Machine-learning estimates, not calculations

Pnnm InS(100)/Fm-3m BaO(100)
functional: ML-r2SCAN+rVV10
separation work: 0.7 J/m^2

Pm-3m ScPd3(111)/Cm ScAl3N4(010) [wurtzite (11-20)]
functional: ML-r2SCAN+rVV10
remark: this method failed a lab check: work of separation
separation work: 2.09 J/m^2

I-43d Sc4C3(110)/Fd-3m Y2Ti2O7(110)
functional: ML-r2SCAN+rVV10
separation work: 2.09 J/m^2

Pnma ZrPtGe(001) on P63/mmc SrAgP(0001)
functional: ML-r2SCAN+rVV10
remark: this method failed a lab check: work of separation
separation work: 1.85 J/m^2